Estimates from a network trained on simulations for possibly hypothetical materials (not calculations).

## 2L-PdPS
ML-r2SCAN+rVV10 results
remark: this method failed a lab check
work of adhesion (Wad): 0.440 J/m2

## Mg8Br3Cl9F4 (Fddd)
ML-r2SCAN+rVV10 results
hole effective mass mp*: 2.86 m_e